Surrogate-model predictions

compound	symmetry	case	theory	result
α-Al2O3	R-3c	(P_{Al}–V_{Al}) defect complex	ML-predicted HSE06	E_bind for (P_{Al}–V_{Al})′′′ from P_{Al}^× + V_{Al}′′′ (positive = bound) 0.66 eV
monoclinic HfO2	P21/c	Y on Hf's site next to interstitial O	surrogate HSE06	E_bind for (Y_{Hf}–O_{i})^• from Y_{Hf}′ + O_{i}^•• (positive = bound) 0.94 eV